Estimated by a model fitted to DFT

| crystal | case | functional | result |
|---|---|---|---|
| cubic ZnSe | chlorine substituting for selenium paired with phosphorus in place of one zinc atom | ML-predicted HSE06 | binding energy (positive if they attract) (Cl_Se(+1) + P_Zn(-1) → Cl_Se–P_Zn(0)) 1.12 eV |
| monoclinic ZrO2 | P at an O site paired with a vacant O site | estimated HSE06 | stabilization energy of the pair in P_O(+1) + v_O(+2) → P_O–v_O(+3) 0.82 eV |
| 4H-SiC | Cu-on-C substitution as a nearest neighbour of the V_C defect | estimated HSE06 | pair binding energy for a Fermi level at mid-gap 3.02 eV |
| fluorite CeO2 | Mg on Ce's site next to interstitial Ni | ML-HSE06 | charge-conserving binding energy for Mg_Ce(-2) + Ni_i(+2) → Mg_Ce–Ni_i(0) 1.66 eV |
| α-GaN | Fe in place of one Ga atom next to interstitial Cr | ML-predicted HSE06 | binding energy in the neutral charge state 1.55 eV |
| hafnon (HfSiO4) | complex of a Ba atom occupying a Si site and a Si atom occupying a Hf site | estimated HSE06 | binding energy (Fermi level at mid-gap) 1.71 eV |
| rock-salt MgO | Ga_Mg-Se_O complex | ML-estimated HSE06 | binding energy (positive if they attract) (Fermi level at mid-gap) 0.46 eV |
| rutile GeO2 | La in place of one Ge atom paired with Sn substituting for Ge | ML-HSE06 | binding energy associated with La_Ge(+1) + Sn_Ge(0) → La_Ge–Sn_Ge(+1) 0.11 eV |